Machine-learning estimates, not calculations

With ML-predicted HSE06, we obtain for C on N's site next to Y on Si's site in β-Si3N4 (P63/m) (remark: shallow levels aren't counted) a (+/0) defect level below the bottom of the conduction band of 5.03 eV. Calculations on a pair made of In at the Hf position and a N interstitial defect in monoclinic HfO2 (No. 14) with ML-predicted HSE06 yield a complex binding energy ((In_Hf-N_i)′′ from In_Hf′ + N_i′, energy cost of separating the pair) of -0.11 eV. With estimated HSE06, we obtain for a pair made of P at the Si position and a C interstitial defect in alpha-quartz SiO2 (remark: shallow levels aren't counted) a (2+/+) defect level below the bottom of the conduction band of 5.91 eV. Calculations on a pair made of La at the In position and a N interstitial defect in InGaZnO4 (No. 10) (an ordered alloy) with ML-HSE06 (remark: shallow levels aren't counted) yield a (3+/2+) defect level above the top of the valence band of 0.24 eV. With ML-estimated HSE06, we obtain for diffusion of the Hf_C-Va_C complex in C (No. 227) (diamond-cubic, singly negative) a migration barrier of 8.75 eV. Calculations on Ca on Zr's site next to Cd on Zr's site in monoclinic ZrO2 (P21/c) with ML-estimated HSE06 yield a complex binding energy (neutral defects, energy cost of separating the pair) of 0.9 eV. Calculations on a pair made of Cl at the C position and O at the Si position in 3C-SiC with surrogate HSE06 yield a complex binding energy (neutral defects, energy cost of separating the pair) of 2.9 eV. Calculations on a pair made of Se at the N position and a vacant Ga site in hexagonal GaN with ML-estimated HSE06 yield a complex binding energy (EF at the VBM, energy cost of separating the pair) of 1.57 eV.